Crystal, Symmetry, Functional, Valence-band hole effective mass [mₑ]
BaS₆O₁₃, "R-3, No. 148", ML-r²SCAN+U, 12.7